None of the values below was calculated or measured; each is a machine-learned estimate of what the named method would yield. Some random noise has been added.

For the relaxed interfacial work of separation of the Ag(111)/CaMoO4(112) (scheelite structure) interface with F at an areal density of 5.0 nm^-2 (remark: not checked against measurements), ML-predicted r2SCAN yields 0.97 J/m².
The ML-predicted HSE06 value of the pair binding energy for S substituting for O as a nearest neighbour of interstitial Ti in wurtzite ZnO (remark: all defects neutral) is about -0.7 eV.
For the interface between Bi(0001) and NiSi(111) (MnP structure) containing Si impurities at 8.8e14 cm⁻² (remark: not checked against measurements), the separation energy per unit area (after relaxation, impurity kept on the side that minimizes the energy) expected from ML-predicted r2SCAN is about 0.41 J/m².
Applied to a pair of adjacent defects in AlN comprising the Cl_i defect and Pd at an interstitial site, ML-predicted HSE06 gives the pair stabilization energy (energy saved by combining two neutral defects into a neutral complex) as about 3.7 eV.
The predicted interface segregation energy (lowest-energy interface site minus semiconductor bulk site) for an extra Cr atom between lattice sites at the interface of Na (bcc) on Si(110) (remark: an idealized interface), using ML-predicted r2SCAN, is -1.5 eV.
For C occupying one Ga site directly beside an interstitial Zn atom in zinc-blende GaAs, we find the ML-predicted HSE06 pair binding strength (energy by which the neutral pair lies below its separate neutral constituents) to be about 1.56 eV.
For reference, the ML-predicted r2SCAN minimum segregation energy (interface minus semiconductor interior, at the most favourable site) for the Pt2Ge (Fe2P type)/Si(001) interface with the Ti interstitial (remark: an idealized interface) is -2.50 eV.
The ML-predicted HSE06 data give the neutral complex binding energy for a single F atom replacing Si directly beside the In-on-Si substitution in silicon as 2.1 eV.
Modelling Pt occupying one Al site in the first coordination shell of the V_Al defect in θ-Al2O3 with ML-predicted HSE06, one finds that the neutral-pair binding energy is 2.1 eV.
In the case of Sn(100) deposited over 7.3 Mn atoms per square nanometre on rhombohedral trifluoride-type AlF3(01-12) (remark: this method failed a lab check: a work of adhesion's change between two substrates), the interfacial work of separation from ML-predicted r2SCAN+rVV10 is about 0.21 J/m2.
Method: ML-predicted HSE06; property: interstitial trapping energy (energy before capture minus energy after, neutral charge states throughout); structure: a dopant-vacancy complex of composition As4V in Si (Fd-3m) after capturing a single Al interstitial; value: about 3.7 eV.
What does ML-predicted r2SCAN give for the bulk-to-interface transfer energy (dopant energy at the best interface site minus that in the semiconductor) of the Ti_i defect at the interface between Pb and Si(001) (remark: an idealized interface)? -0.61 eV.
The entry for Sc (hcp) on Si(001) with substitutional In at the interface (remark: an idealized interface) records the ML-predicted r2SCAN interface segregation energy as -1.7 eV.
Turning to the interface between Zn(0001) and orthorhombic perovskite-type LaScO3(100) containing Cl at an areal density of 12.4 nm^-2 (remark: this method failed a lab check: a work of adhesion's change between two substrates), the ML-predicted r2SCAN+rVV10 impurity-modified work of separation amounts to 0.80 J/m².
For Rh(111) bonded to Si3N4(0001) (α-silicon nitride structure) with F at an areal density of 7.7 nm^-2 in between (remark: not checked against measurements), the relaxed work of separation (impurity left on the energetically preferred surface) expected from ML-predicted r2SCAN is 0.99 J/m².
